Machine-learning estimates, not calculations

α-Al2O3, Be occupying one Al site and N substituting for O on neighbouring sites
functional: ML-estimated HSE06
remark: shallow levels aren't counted
thermodynamic +3/+2 level above the valence band: 0.86 eV

zinc-blende ZnSe, nearest-neighbor pair of interstitial F and As in place of one Zn atom
functional: ML-predicted HSE06
remark: shallow levels aren't counted
transition level for -1/-2 relative to the VBM: 2.19 eV

diamond cubic Si (Fd-3m), interstitial Na next to interstitial vanadium (V, which isn't a vacancy)
functional: ML-hybrid DFT (HSE06)
remark: shallow levels aren't counted
(+/2+) thermodynamic transition level above the valence band edge: 0.57 eV

β-Ga2O3 (C2/m), 1NN complex of one W atom in place of a host Ga atom with Zn substituting for Ga
functional: surrogate HSE06
remark: shallow levels aren't counted
transition level above valence band (+2/+1): 2.21 eV